Within ML-r2SCAN+rVV10, the (1-11) surface of RaTa2F12 (space group P-1) is found to have a mean tensile surface stress (τ_11 + τ_22)/2 of 0.29 N/m.

Within ML-r2SCAN, the (0001) surface of La8NdCo2BRh3 (space group P63/mmc) is found to have a mean tensile surface stress (τ_11 + τ_22)/2 of 0.58 N/m.

Within ML-r2SCAN, the Nb3Zn(100) surface (space group Pm-3n) is found to have a mean tensile surface stress (τ_11 + τ_22)/2 of 2.22 N/m.

Within ML-r2SCAN, the (010) surface of IrTl2 (space group Fddd) is found to have a mean tensile surface stress (τ_11 + τ_22)/2 of 1.03 N/m.

Within ML-r2SCAN, the TaCoSi(210) surface (space group Pnma) is found to have a mean tensile surface stress (τ_11 + τ_22)/2 of 2.93 N/m.

the CaHf2Sn(001) surface (space group Cmcm) was studied in ML-r2SCAN, where its mean tensile surface stress (τ_11 + τ_22)/2 equals 0.78 N/m.

the Pd2Cu5(100) surface (space group C2/c) was studied in ML-r2SCAN, where its mean tensile surface stress (τ_11 + τ_22)/2 equals 1.68 N/m.

the BaRhGe3(110) surface (space group I4mm) was studied in ML-r2SCAN, where its mean tensile surface stress (τ_11 + τ_22)/2 equals 0.85 N/m.

Within ML-r2SCAN, the Ca2Si(101) surface (space group Pnma) is found to have a mean tensile surface stress (τ_11 + τ_22)/2 of 0.12 N/m.

the NdNi2Ge2(001) surface (space group I4/mmm) was studied in ML-r2SCAN, where its mean tensile surface stress (τ_11 + τ_22)/2 equals 1.02 N/m.

Within ML-r2SCAN, the RhPt2(101) surface (space group I4/mmm) is found to have a mean tensile surface stress (τ_11 + τ_22)/2 of 2.59 N/m.

Within ML-r2SCAN, the TiMoGe2(112) surface (space group P4/nmm) is found to have a mean tensile surface stress (τ_11 + τ_22)/2 of 2.58 N/m.

the PSe(101) surface (space group P4/nmm) was studied in ML-r2SCAN+rVV10, where its mean tensile surface stress (τ_11 + τ_22)/2 equals 0.25 N/m.

Within ML-r2SCAN, the (10-10) surface of ErNiAs (space group P63/mmc) is found to have a mean tensile surface stress (τ_11 + τ_22)/2 of -0.09 N/m.

Within ML-r2SCAN, the Na2GaPb(10-10) surface (space group P63/mmc) is found to have a mean tensile surface stress (τ_11 + τ_22)/2 of 0.34 N/m.

Within ML-r2SCAN, the ScAu4(101) surface (space group I4/m) is found to have a mean tensile surface stress (τ_11 + τ_22)/2 of 1.14 N/m.

the Ta(10-11) surface (space group R-3m) was studied in ML-r2SCAN+rVV10, where its mean tensile surface stress (τ_11 + τ_22)/2 equals 2.61 N/m.

Within ML-r2SCAN, the (21-31) surface of Mg2AlCuPd3 (space group P-31m) is found to have a mean tensile surface stress (τ_11 + τ_22)/2 of 1.47 N/m.

the ZnSnF6(10-11) surface (space group R-3) was studied in ML-r2SCAN, where its mean tensile surface stress (τ_11 + τ_22)/2 equals -0.08 N/m.

Within ML-r2SCAN, the TaNi4Re(311) surface (space group F-43m) is found to have a mean tensile surface stress (τ_11 + τ_22)/2 of 2.88 N/m.

the KTa3O8(010) surface (space group Cmcm) was studied in ML-r2SCAN, where its mean tensile surface stress (τ_11 + τ_22)/2 equals -0.07 N/m.

Within ML-r2SCAN, the (101) surface of VCoSi (space group Pnma) is found to have a mean tensile surface stress (τ_11 + τ_22)/2 of 0.12 N/m.

the BaAu3(114) surface (space group I4/mmm) was studied in ML-r2SCAN, where its mean tensile surface stress (τ_11 + τ_22)/2 equals 0.83 N/m.

Within ML-r2SCAN+rVV10, the NaCd2InS4(112) surface (space group I-42m) is found to have a mean tensile surface stress (τ_11 + τ_22)/2 of 0.13 N/m.